# Approximate values from a learned model for known or invented materials (not calculations)

amorphous Ge32Sb33S35 | ML-r²SCAN with HSE06's shift (remark: a learned potential made the glass; this method failed a lab check) | estimated Tauc gap 0.47 eV
amorphous Hf0.75Nb0.12Al0.1Ge0.03O2.01 | ML-r²SCAN with HSE06's shift (remark: a learned potential made the glass; this method failed a lab check) | estimated Tauc gap 4.49 eV
amorphous Ta0.7Hf0.16Ge0.14O2.35 | ML-r²SCAN with HSE06's shift (remark: a learned potential made the glass; this method failed a lab check) | estimated Tauc gap 4.80 eV
amorphous Ti0.79Pb0.16Si0.05O1.84 | ML-r²SCAN with HSE06's shift (remark: a learned potential made the glass; this method failed a lab check) | estimated Tauc gap 3.81 eV
amorphous Si37S46Se17 | ML-r²SCAN with HSE06's shift (remark: a learned potential made the glass; this method failed a lab check) | estimated Tauc gap 3.02 eV
amorphous Al0.11Te0.43Se0.46 | ML-r²SCAN with HSE06's shift (remark: a learned potential made the glass; this method failed a lab check) | estimated Tauc gap 0.75 eV
amorphous Fe80Ge20 oxide | ML-r²SCAN with HSE06's shift (remark: a learned potential made the glass; this method failed a lab check) | estimated Tauc gap 3.93 eV
amorphous Ti0.43Ta0.35Ge0.22O2.175 | ML-r²SCAN with HSE06's shift (remark: a learned potential made the glass; this method failed a lab check) | estimated Tauc gap 4.34 eV
amorphous Ge0.77Te0.23O2 | ML-r²SCAN with HSE06's shift (remark: a learned potential made the glass; this method failed a lab check) | estimated Tauc gap 4.33 eV
amorphous Ge0.3Sb0.04Te0.46Se0.2 | ML-r²SCAN with HSE06's shift (remark: a learned potential made the glass; this method failed a lab check) | estimated Tauc gap 0.70 eV
amorphous Al0.45Hf0.38Si0.17O1.775 | ML-r²SCAN with HSE06's shift (remark: a learned potential made the glass; this method failed a lab check) | estimated Tauc gap 5.91 eV
amorphous Ga0.36Se0.34S0.3 | ML-r²SCAN with HSE06's shift (remark: a learned potential made the glass; this method failed a lab check) | estimated Tauc gap 2.06 eV
amorphous Mg0.52Al0.26Si0.22O1.35 | ML-r²SCAN with HSE06's shift (remark: a learned potential made the glass; this method failed a lab check) | estimated Tauc gap 5.25 eV
amorphous Ge0.2Te0.05Se0.75 | ML-r²SCAN with HSE06's shift (remark: a learned potential made the glass; this method failed a lab check) | estimated Tauc gap 1.60 eV
amorphous LuPSiOxNy (Lu:P:Si = 69:25:6, O:N = 90:10) | ML-r²SCAN with HSE06's shift (remark: a learned potential made the glass; this method failed a lab check) | estimated Tauc gap 5.08 eV
amorphous Si0.53Ca0.36P0.11O1.695 | ML-r²SCAN with HSE06's shift (remark: a learned potential made the glass; this method failed a lab check) | estimated Tauc gap 6.76 eV
amorphous B0.94Ti0.06O1.53 | ML-r²SCAN with HSE06's shift (remark: a learned potential made the glass; this method failed a lab check) | estimated Tauc gap 5.41 eV
amorphous Si0.38B0.35Zr0.27O1.825 | ML-r²SCAN with HSE06's shift (remark: a learned potential made the glass; this method failed a lab check) | estimated Tauc gap 5.82 eV
amorphous W0.5Sr0.28Ti0.22O2.22 | ML-r²SCAN with HSE06's shift (remark: a learned potential made the glass; this method failed a lab check) | estimated Tauc gap 4.31 eV
amorphous In0.07Ge0.21Te0.09S0.63 | ML-r²SCAN with HSE06's shift (remark: a learned potential made the glass; this method failed a lab check) | estimated Tauc gap 1.87 eV
amorphous Y0.46Zn0.44Si0.1O1.33 | ML-r²SCAN with HSE06's shift (remark: a learned potential made the glass; this method failed a lab check) | estimated Tauc gap 4.01 eV
amorphous Ta0.65La0.22Hf0.07Bi0.06O2.185 | ML-r²SCAN with HSE06's shift (remark: a learned potential made the glass; this method failed a lab check) | estimated Tauc gap 4.69 eV
amorphous La0.82Lu0.18O1.5 | ML-r²SCAN with HSE06's shift (remark: a learned potential made the glass; this method failed a lab check) | estimated Tauc gap 4.85 eV
amorphous Cu67La33 oxide | ML-r²SCAN with HSE06's shift (remark: a learned potential made the glass; this method failed a lab check) | estimated Tauc gap 3.60 eV